Estimated by a model fitted to DFT

InS (101)/hexagonal GaN (10-10) interface by ML-predicted r2SCAN+rVV10 → ideal work of separation (W_sep) 1.4 J/m2
tetragonal YSi2 (001)/NiSb (10-10) interface by ML-predicted r2SCAN+rVV10 → ideal work of separation (W_sep) 1.7 J/m2
SrCuAs (0001)/BaZnF4 (110) interface by ML-predicted r2SCAN+rVV10 → ideal work of separation (W_sep) 1.2 J/m2
V3Sn (100)/MgAu (110) interface by ML-predicted r2SCAN+rVV10 → ideal work of separation (W_sep) 2.1 J/m2
Fm-3m Au(100) on F-43m GaSb(100) by ML-predicted r2SCAN+rVV10 (remark: this method failed a lab check: work of separation) → ideal work of separation (W_sep) 1.6 J/m2
Os (0001)/MgF2 (101) interface by ML-predicted r2SCAN+rVV10 (remark: this method failed a lab check: work of separation) → ideal work of separation (W_sep) 0.9 J/m2
Cu2GeTe3 (121)/Al (100) interface by ML-predicted r2SCAN+rVV10 → ideal work of separation (W_sep) 1.1 J/m2
K3AuO (110)/Sr2SnS4 (010) interface by ML-predicted r2SCAN+rVV10 → ideal work of separation (W_sep) 1 J/m2
K (110) on top of Pd2Si (0001) (Fe2P structure) by ML-predicted r2SCAN+rVV10 (remark: this method has passed no lab check, and failed one on pairs that react) → separation work 1.3 J/m2
HfC (100)/TiSi (210) interface by ML-predicted r2SCAN+rVV10 → ideal work of separation (W_sep) 2 J/m2
AlAs (100)/BaSnO3 (100) interface by ML-predicted r2SCAN+rVV10 → ideal work of separation (W_sep) 2.2 J/m2
PtCoO2 (01-12)/Nb2AlC (10-10) interface by ML-predicted r2SCAN+rVV10 → ideal work of separation (W_sep) 2.3 J/m2
PtSe2 (0001)/FeSi (100) interface by ML-predicted r2SCAN+rVV10 (remark: this method failed a lab check: work of separation) → ideal work of separation (W_sep) 1.4 J/m2
Pd3Sn (111)/YNi2 (111) interface by ML-predicted r2SCAN+rVV10 → ideal work of separation (W_sep) 3.2 J/m2
ScTaO4 (010)/AlGaN2 (010) [wurtzite (10-10)] interface by ML-predicted r2SCAN+rVV10 → ideal work of separation (W_sep) 2 J/m2
HgF2 (111)/MgBe2N2 (0001) interface by ML-predicted r2SCAN+rVV10 → ideal work of separation (W_sep) 1.3 J/m2
CuCl (110)/BaAu2P4 (001) interface by ML-predicted r2SCAN+rVV10 → ideal work of separation (W_sep) 0.8 J/m2
Pa (110)/Zr3Si (100) interface by ML-predicted r2SCAN+rVV10 → ideal work of separation (W_sep) 3.4 J/m2
NdScO3 (100)/AlGaAs2 (100) [zincblende (110)] interface by ML-predicted r2SCAN+rVV10 → ideal work of separation (W_sep) 1.9 J/m2
Ti5Al2C3 (0001)/Hf3Ge2 (111) interface by ML-predicted r2SCAN+rVV10 → ideal work of separation (W_sep) 3.5 J/m2
P6/mmm SrAg5(0001) on Pm-3n V3Sn(100) by ML-predicted r2SCAN+rVV10 → ideal work of separation (W_sep) 2.2 J/m2
Cu3NbSe4 (100)/CaGeN2 (001) interface by ML-predicted r2SCAN+rVV10 → ideal work of separation (W_sep) 1.1 J/m2
Pd2Si (10-10)/Ir (110) interface by ML-predicted r2SCAN+rVV10 → ideal work of separation (W_sep) 4.2 J/m2
P4/mmm PdHg(111) on Fm-3m CdF2(111) by ML-predicted r2SCAN+rVV10 (remark: this method failed a lab check: work of separation) → ideal work of separation (W_sep) 0.6 J/m2
NbRu (101)/Y3TaO7 (100) interface by ML-predicted r2SCAN+rVV10 (remark: this method failed a lab check: work of separation) → ideal work of separation (W_sep) 1.9 J/m2
Cu15Si4 (100)/ScAuSn (100) interface by ML-predicted r2SCAN+rVV10 (remark: this method failed a lab check: work of separation) → ideal work of separation (W_sep) 2.2 J/m2
Fm-3m HfC(100) on P-421m BaS3(001) by ML-predicted r2SCAN+rVV10 (remark: this method failed a lab check: work of separation) → ideal work of separation (W_sep) 1 J/m2
P-62m SrAs(10-10) on C2/m BaBiO3(10-1) by ML-predicted r2SCAN+rVV10 → ideal work of separation (W_sep) 2.1 J/m2
tetragonal MoO2 (100)/PdCoO2 (0001) interface by ML-predicted r2SCAN+rVV10 → ideal work of separation (W_sep) 2.4 J/m2
Nb (100)/AgAlTe2 (110) interface by ML-predicted r2SCAN+rVV10 (remark: this method failed a lab check: work of separation) → ideal work of separation (W_sep) 2.4 J/m2
LaOBr (001)/NdBO3 (100) interface by ML-predicted r2SCAN+rVV10 → ideal work of separation (W_sep) 0.4 J/m2
PtSi (101)/ZrTe (10-11) interface by ML-predicted r2SCAN+rVV10 → ideal work of separation (W_sep) 2.5 J/m2